Estimates for ideal, clean interfaces

When a film of C15 YPt2(100) on cubic LaRh2(100) is calculated with ML-predicted r2SCAN+rVV10, the work per unit area to separate the interface into two free surfaces is 4.3 J/m2.
We ran ML-predicted r2SCAN+rVV10 on a film of tetragonal MnPd(101) on hexagonal TaB2(0001) and found that its work per unit area to separate the interface into two free surfaces is 4 J/m2.
We ran ML-predicted r2SCAN+rVV10 on Fm-3m Th(111) on P213 CoSi(111) and found that its work per unit area to separate the interface into two free surfaces is 4.2 J/m2.
When a Zr(0001)/NaF(110) stack is calculated with ML-predicted r2SCAN+rVV10 (remark: this method failed a lab check: a work of adhesion's change between two substrates), the reversible work per unit area to separate the interface into two free surfaces is 1 J/m2.